Surrogate-model predictions

{"compound": "I41/a CaMoO4(101) on I41/a SrMoO4(101)", "method": "ML-predicted r²SCAN+rVV10", "separation work [J/m2]": 1.2}
{"compound": "hexagonal Be(0001)/tetragonal Nb4N5(100) interface", "method": "ML-predicted r²SCAN+rVV10", "separation work [J/m2]": 2.54}
{"compound": "orthorhombic SrSnO3(001)/cubic VFeSb(110) interface", "method": "ML-predicted r²SCAN+rVV10", "separation work [J/m2]": 2.62}
{"compound": "tetragonal MnPt(110)/tetragonal BaS3(100) interface", "method": "ML-predicted r²SCAN+rVV10", "remark": "this method failed a lab check: work of separation", "separation work [J/m2]": 2.05}
{"compound": "cubic Cu3Au(110)/cubic LuNiSb(110) interface", "method": "ML-predicted r²SCAN+rVV10", "remark": "this method failed a lab check: work of separation", "separation work [J/m2]": 2.38}
{"compound": "cubic LuRh2(111)/orthorhombic YAlO3(110) interface", "method": "ML-predicted r²SCAN+rVV10", "remark": "this method failed a lab check: work of separation", "separation work [J/m2]": 2.28}
{"compound": "cubic Pb(110)/orthorhombic Cs2P3(001) interface", "method": "ML-predicted r²SCAN+rVV10", "remark": "this method failed a lab check: work of separation", "separation work [J/m2]": 0.28}
{"compound": "Pnma HfSi(001) on Pm-3m HoTl(110)", "method": "ML-predicted r²SCAN+rVV10", "separation work [J/m2]": 2.25}
{"compound": "hexagonal NbSe2(0001)/orthorhombic CaNb2O6(100) interface", "method": "ML-predicted r²SCAN+rVV10", "remark": "this method failed a lab check: work of separation", "separation work [J/m2]": 0.54}
{"compound": "orthorhombic Sr2SnS4(010)/tetragonal Sr4As2O(001) interface", "method": "ML-predicted r²SCAN+rVV10", "separation work [J/m2]": 0.79}
{"compound": "tetragonal FePd(001)/cubic Co2MnGa(110) interface", "method": "ML-predicted r²SCAN+rVV10", "separation work [J/m2]": 4.28}
{"compound": "cubic NbRh3(100)/cubic ZnS(100) interface", "method": "ML-predicted r²SCAN+rVV10", "remark": "this method failed a lab check: work of separation", "separation work [J/m2]": 2.71}
{"compound": "C2/c Cu6Sn5(110) on R-3m Sb(01-15)", "method": "ML-predicted r²SCAN+rVV10", "separation work [J/m2]": 1.01}
{"compound": "Zr(0001) on OsO2(110) (rutile type)", "method": "ML-predicted r²SCAN+rVV10", "remark": "this method has passed no lab check, and failed one on pairs that react", "ideal work of separation (W_sep) [J/m2]": 5.51}
{"compound": "tetragonal Na2HgO2(001)/orthorhombic Sr3GeO(010) interface", "method": "ML-predicted r²SCAN+rVV10", "separation work [J/m2]": 0.69}
{"compound": "cubic ScB12(111)/rhombohedral CaPtF6(11-20) interface", "method": "ML-predicted r²SCAN+rVV10", "remark": "this method failed a lab check: work of separation", "separation work [J/m2]": 2.5}